Compound; Symmetry; Theory; Surface energy per unit area [J m⁻²]
AlRbSe2 (0 1 1) surface; No. 33; ML-DFT-r2SCAN; 0.3